ML-r²SCAN gives the a-SiO$_2$/a-HfO$_2$ heterostructure with a ternary oxide interlayer of 50 cation% Tc and 50 cation% Zr (remark: a learned potential made the glass; this method failed a lab check; the HfO2 is largely crystalline) a threshold voltage shift of -0.204 V. ML-r²SCAN predicts that HfTi on a-ZrO$_2$, with 4.5 O/nm² at the interface (remark: a learned potential made the glass; this method failed a lab check) has an effective gate work function φ$_m$,eff of 3.57 eV.